Surrogate-model predictions

Crystal & Space group & System & Method & Remark & Result \\
\hline
quartz (SiO2) & P3_221 & Sb(Si)-Va(Si) associate & estimated HSE06 & - & Eb ((Sb(Si)–Va(Si))^-5 formed from Sb(Si)^-1 + Va(Si)^-4, energy cost of separating the pair) -0.43 eV \\
wurtzite AlN & P6_3mc & Ba(Al)-W(Al) associate & surrogate HSE06 & shallow levels aren't counted & ε(-1/-2) − Ev 5.32 eV \\
HfO2 & Pca21 & As migration by the vacancy mechanism, polar orthorhombic, on O's site, paired with a vacancy of O, charge +1 & ML-estimated r²SCAN & - & migration barrier 2.05 eV \\
c-BN & - & Fe(B)-Na(B) associate & ML-HSE06 & - & Eb (neutral pair from neutral constituents, energy cost of separating the pair) 1.64 eV \\